Surrogate-model predictions

crystal  theory  remark  interfacial work of separation [J/m2]
P42/mnm GeO2(100) on I-4m2 KGa3(112)  surrogate r2SCAN+rVV10  -  0.74
In(101) on Ti2N(101) (anti-rutile structure)  surrogate r2SCAN+rVV10  this method has passed no lab check, and failed one on pairs that react  2.45
NdCd (110) [Pm-3m] covered by Mo3Ge (100) [Pm-3n]  surrogate r2SCAN+rVV10  -  2.91
Ru2B3 (10-11) [P63/mmc] covered by Sn (101) [I41/amd]  surrogate r2SCAN+rVV10  -  2.33
CaB2O4 (001) [Pbcn] covered by GaSb (110) [F-43m]  surrogate r2SCAN+rVV10  -  0.26
Pd (111) [Fm-3m] covered by NbSe2 (0001) [P63/mmc]  surrogate r2SCAN+rVV10  -  1.76
Sr2NI (0001) [R-3m] covered by TiAl (110) [P4/mmm]  surrogate r2SCAN+rVV10  this method failed a lab check: work of separation  0.34
TiAl (001) [P4/mmm] covered by NbSb2 (20-1) [C2/m]  surrogate r2SCAN+rVV10  -  3.47
AgScO2 (0001) [R-3m] covered by ZrTe (10-10) [P-6m2]  surrogate r2SCAN+rVV10  this method failed a lab check: work of separation  1.08
Rb2P3 (111) [Fmmm] covered by Co (10-10) [P63/mmc]  surrogate r2SCAN+rVV10  this method failed a lab check: work of separation  1.51
CdSe (110) [F-43m] covered by Ta2Ni (110) [I4/mcm]  surrogate r2SCAN+rVV10  this method failed a lab check: work of separation  2.47
R-3m KSmS2(10-11) on C2/m As2Te3(001)  surrogate r2SCAN+rVV10  -  0.35
CaGe2O5 (100) [P-1] covered by Ni3Ge (100) [Pm-3m]  surrogate r2SCAN+rVV10  this method failed a lab check: work of separation  1.84
MnPt (110) [P4/mmm] covered by PtSn (10-10) [P63/mmc]  surrogate r2SCAN+rVV10  -  2.38
CuAu3 (100) [Pm-3m] covered by ZrPtGe (001) [Pnma]  surrogate r2SCAN+rVV10  -  3.07
PdSb2 (100) [Pa-3] covered by ZrH2 (101) [I4/mmm]  surrogate r2SCAN+rVV10  -  1.45
CuPd (110)/C49-structured HfSi2 (101)  surrogate r2SCAN+rVV10  this method has passed no lab check, and failed one on pairs that react  3.45
Mo3Te4 (10-11) [R-3] covered by NiAl (110) [Pm-3m]  surrogate r2SCAN+rVV10  -  1.07
YNi2 (111) [Fd-3m] covered by PrB6 (111) [Pm-3m]  surrogate r2SCAN+rVV10  -  2.67
TiB2 (10-12) [P6/mmm] covered by Gd2BiO2 (101) [I4/mmm]  surrogate r2SCAN+rVV10  -  2.44
BN (0001) [P63/mmc] covered by Y2BiO2 (103) [I4/mmm]  surrogate r2SCAN+rVV10  this method failed a lab check: work of separation  0.33
CdCl2 (0001) [R-3m] covered by TaGe2 (0001) [P6222]  surrogate r2SCAN+rVV10  this method failed a lab check: work of separation  0.51
LiI (110) [Fm-3m] covered by ZrAl3 (101) [I4/mmm]  surrogate r2SCAN+rVV10  this method failed a lab check: work of separation  0.44
YAlO3 (001) [Pnma] covered by NiSi2 (110) [Fm-3m]  surrogate r2SCAN+rVV10  this method failed a lab check: work of separation  1.34
NiB (110) [Cmcm] covered by Cr3C2 (001) [Pnma]  surrogate r2SCAN+rVV10  -  4.28
KNiF3 (100) [Pm-3m] covered by SrHfO3 (010) [Pnma]  surrogate r2SCAN+rVV10  -  2.28
PdGa (110) [P213] covered by Fe2B (101) [I4/mcm]  surrogate r2SCAN+rVV10  -  3.22
Ge (100) [Fd-3m] covered by NiSb (10-11) [P63/mmc]  surrogate r2SCAN+rVV10  this method failed a lab check: work of separation  2.36
Mg2Si (111) [Fm-3m] covered by HfMo2 (100) [Fd-3m]  surrogate r2SCAN+rVV10  this method failed a lab check: work of separation  2.93
SrAg5 (0001) [P6/mmm] covered by YB2 (11-20) [P6/mmm]  surrogate r2SCAN+rVV10  -  2.14
LuN (100) [Fm-3m] covered by VB (010) [Cmcm]  surrogate r2SCAN+rVV10  this method failed a lab check: work of separation  2.05
SrMg2Sb2 (10-11) [P-3m1] covered by Si2N2O (010) [Cmc21]  surrogate r2SCAN+rVV10  -  1.42